Surrogate-model predictions

crystal, symmetry, system, theory, remark, result
ordered Hf0.5Zr0.5O2, "Pc, #7", "(Ta(Hf) + Be(Hf)) complex, an ordered alloy", estimated HSE06, shallow levels aren't counted, (3-/5-) transition level above the valence band 5.35 eV
HfO2, Pca21, Ba on Hf's site next to K on Hf's site, ML-estimated HSE06, -, "binding energy (neutral pair from neutral constituents, > 0 is attractive) 0.72 eV"
diamond cubic Si, -, interstitial vanadium atom neighboring an interstitial Mn atom, ML-estimated HSE06, -, "binding energy (neutral pair from neutral constituents, > 0 is attractive) 1.29 eV"
monoclinic ZrO2, -, "diffusion of the As(Zr)-V(Zr) complex, q=-3", estimated r²SCAN, -, migration barrier 3.41 eV
bixbyite In2O3, -, (La(In) + Ge(In)) complex, ML-predicted HSE06, -, "binding energy (Ge(In)^+ + La(In)^0 ⇌ (Ge(In)–La(In))^+, > 0 is attractive) 0.2 eV"
zinc-blende AlAs, "F-43m, #216", (Ni(i) + C(As)) complex, ML-HSE06, -, "binding energy (Fermi energy at the conduction band edge, > 0 is attractive) 0.24 eV"
3C-SiC, -, (Sn(C) + Ge(C)) complex, estimated HSE06, -, "binding energy (Ge(C)^0 + Sn(C)^2+ ⇌ (Ge(C)–Sn(C))^2+, > 0 is attractive) 0.17 eV"
β-Ga2O3, -, "Sc interstitial migration, q=+3", surrogate r²SCAN, -, migration barrier 0.85 eV
wurtzite GaN, -, "W interstitial migration, q=+1", ML-r²SCAN, -, migration barrier 1.24 eV
zinc-blende InP, -, "diffusion of the Sr(In)-V(In) complex, q=-4", estimated r²SCAN, -, migration barrier 2 eV
orthorhombic YF3, -, "B interstitial migration, q=+3", ML-estimated r²SCAN, -, migration barrier 1.01 eV
wurtzite AlN, -, (S(N) + Mn(Al)) complex, estimated HSE06, shallow levels aren't counted, (2+/+) double donor level below the conduction band 4.98 eV
alpha-quartz SiO2, "P3221, #154", (Cr(i) + Cd(Si)) complex, surrogate HSE06, shallow levels aren't counted, (2+/+) double donor level above the valence band 0.14 eV
alpha-Al2O3, -, (N(O) + Fe(Al)) complex, ML-estimated HSE06, shallow levels aren't counted, (+/0) donor level above the valence band 1.47 eV
zinc-blende CdTe, "F-43m, #216", (Na(Cd) + I(Te)) complex, estimated HSE06, -, "binding energy (I(Te)^+ + Na(Cd)^- ⇌ (I(Te)–Na(Cd))^0, > 0 is attractive) 0.62 eV"
α-SnO, "P4/nmm, #129", (Ta(Sn) + Mg(Sn)) complex, ML-predicted HSE06, shallow levels aren't counted, (+/-) transition level below the conduction band 0.41 eV
wurtzite ZnO, P63mc, "Y on Zn's site next to interstitial vanadium (V, which isn't a vacancy)", ML-predicted HSE06, -, "binding energy (Y(Zn)^+ + vanadium(i)^+ + 2 e⁻ ⇌ (Y(Zn)–vanadium(i))^0, > 0 is attractive) -0.25 eV"
cubic GaAs, -, (In(Ga) + As(Ga)) complex, ML-predicted HSE06, shallow levels aren't counted, (+/0) donor level above the valence band 0.81 eV
zinc-blende GaP, -, "Si interstitial migration, q=-2", estimated r²SCAN, -, migration barrier 0.95 eV
fluorite-type CaF2, -, "Pd interstitial migration, q=+2", ML-estimated HSE06, -, migration barrier 2.13 eV
beta-Si3N4, "P63/m, #176", (V(Si) + B(Si)) complex, surrogate HSE06, -, "binding energy (Fermi energy at the valence band edge, > 0 is attractive) 1.69 eV"
zinc-blende ZnTe, -, "diffusion of the Sb(Zn)-V(Zn) complex, q=-1", ML-estimated r²SCAN, -, migration barrier 1.49 eV
anatase TiO2, "I41/amd, #141", (Na(i) + S(O)) complex, ML-predicted HSE06, -, "binding energy (neutral pair from neutral constituents, > 0 is attractive) -0.03 eV"
argutite (GeO2), -, (C(i) + F(O)) complex, ML-estimated HSE06, -, "binding energy (F(O)^+ + C(i)^2+ ⇌ (F(O)–C(i))^3+, > 0 is attractive) -0.39 eV"